Estimates, from a fitted model

For each compound: ML-estimated bulk modulus [gigapascals]; ML-estimated volume per atom [Å^3]; ML-estimated enthalpy of formation [eV/atom]; ML-estimated shear modulus [GPa]
TiB1.9109Zn0.0591 (P6/mmm): 240 8.74 -1.06 242
Nb0.54Mo0.46: 214 16.68 -0.13 77
Ta2F: 189 15.22 -1.10 71
Nb0.8Mo0.2: 187 17.41 -0.06 44.6
CSe: 6.6 25.8 0.64 3.92
Nb0.05Sn0.95Se2 (P-3m1): 33.0 25.8 -0.43 18.4
MnWSe4: 37.1 22.4 -0.56 20.7
YbIn2RhO6: 187 11.90 -2.13 67